crystal & space group & case & functional & remark & result \\
\hline
amorphous silicon zirconium oxynitride (Si0.9Zr0.1O1.455N0.364) & - & - & ML-r2SCAN+rVV10 & a learned potential made the glass & formation energy -2.57 eV/atom \\
LaAlO3/KNb0.75Sb0.25O3 on Sr0.5Pb0.5TiO3(001) & - & - & an ML model of a dielectric-dependent hybrid+SOC & this method failed a lab check & hole barrier from the first layer into the second 0.28 eV \\
AlO(NO3) & P2_1/c, No. 14 & - & ML-r2SCAN+rVV10 & - & hole mass 3.7 m_e \\
ErSbAg & P-62m, No. 189 & (21-30)-oriented surface & ML-DFT (r2SCAN) & - & surface energy 0.91 J/m² \\
Gd2TiO5 & C2/c, No. 15 & (10-1)-oriented surface, from the bulk band edges & ML-hybrid DFT (HSE06) & - & ionization energy 7.40 eV \\
Ca4Si3SnO12 & P2_1/m, No. 11 & - & ML-DFT (r2SCAN) & without LO-TO splitting & highest zone-center phonon 1072 cm⁻¹ \\
MgNi8Ga11Ge4 & Imm2, No. 44 & - & ML-r2SCAN+rVV10 & - & bulk modulus 124 GPa \\
Na6BaCl8 & Fm-3m & Ba on Na's site & ML-hybrid DFT (HSE06) & further charges may be stable & transition level above valence band (+1/0) 5.93 eV \\